Properties predicted by machine learning for real and hypothetical materials (not calculations):

cubic MnNb7 (No. 225) | ML-r²SCAN | K: 159 GPa
cubic CdZrF6 (No. 225) | ML-r²SCAN | K: 75 GPa
tetragonal La2SrZn (No. 123) | ML-r²SCAN | K: 25 GPa
ZrPd2Pt3 (P6/mmm) | ML-r²SCAN | K: 217 GPa
trigonal Rb2Zr2Ag3AsSe6S2 (No. 143) | ML-r2SCAN+rVV10 | K: 33 GPa
rhombohedral La3Rh7Nb2 (No. 166) | ML-r²SCAN | K: 150 GPa
PSF3 (P212121) | ML-r²SCAN | K: 9 GPa
monoclinic VPd3Pt4 (No. 12) | ML-r²SCAN | K: 230 GPa
monoclinic CaZn2Si2NiPd11 (No. 12) | ML-r²SCAN | K: 146 GPa
Sc6SnSe3S2 (C2/m) | ML-r²SCAN | K: 85 GPa
Ga8Sn35Ge32S5 (P4/mbm) | ML-r²SCAN | K: 56 GPa
rhombohedral CoTe3 (No. 148) | ML-r²SCAN | K: 55 GPa
tetragonal Sr2Fe3PdGa4 (No. 115) | ML-r²SCAN | K: 69 GPa
orthorhombic ThMgZn (No. 62) | ML-r²SCAN | K: 60 GPa
Hg2SbBiP4 (I-4) | ML-r²SCAN | K: 55 GPa
orthorhombic Al2CaBr8 (No. 58) | ML-r2SCAN+U+rVV10 | K: 11 GPa
trigonal AlV3In2C2 (No. 156) | ML-r²SCAN | K: 141 GPa
Co56Cu7Re8Pt (C2/c) | ML-r²SCAN | K: 217 GPa
rhombohedral CsCd4Sb3 (No. 166) | ML-r2SCAN+rVV10 | K: 30 GPa
monoclinic BeV4O10 (No. 12) | ML-r2SCAN+U | K: 102 GPa
Ge2H5LiSe (P21/m) | ML-r2SCAN+rVV10 | K: 12 GPa
Mn4CuSi8Ir2Pt3 (P4/mmm) | ML-r²SCAN | K: 197 GPa
monoclinic Al3ReAg16Sn2 (No. 12) | ML-r²SCAN | K: 101 GPa
Zn2Cd2Te3As4SeS6 (P321) | ML-r²SCAN | K: 29 GPa